ML-DFT-r2SCAN gives a ZrTe3 contact to AlP(001) an interfacial energy of 0.64 J m⁻².
ML-DFT-r2SCAN predicts that a Nb5Si3 contact to InGaP2(001) has an interfacial energy of 0.61 J m⁻².
ML-DFT-r2SCAN predicts that ReO3 on GaAs(001) has an interfacial energy of -0.64 J m⁻².
ML-DFT-r2SCAN predicts that a Ta2AlC contact to ZnS(001) has an interfacial energy of 0.16 J m⁻².
ML-DFT-r2SCAN predicts that a SrSi contact to InAlAs2(110) has an interfacial energy of -0.51 J m⁻².
ML-DFT-r2SCAN gives TaC on AlGaAs2(001) an interfacial energy of 1.29 J m⁻².
ML-DFT-r2SCAN gives an Y2In contact to β-Ga2O3(100) an interfacial energy of -5.82 J m⁻².
ML-DFT-r2SCAN gives a Hf2Au contact to CdS(0001) an interfacial energy of -0.62 J m⁻².
ML-DFT-r2SCAN gives a PdSn contact to ZnS(110) an interfacial energy of 1.12 J m⁻².
ML-DFT-r2SCAN gives TaC on AlP(001) an interfacial energy of 1.22 J m⁻².
ML-DFT-r2SCAN predicts that a ZrBi contact to ZnO(0001) has an interfacial energy of -2.68 J m⁻².
ML-DFT-r2SCAN gives a CuTe contact to β-Ga2O3(100) an interfacial energy of 1.16 J m⁻².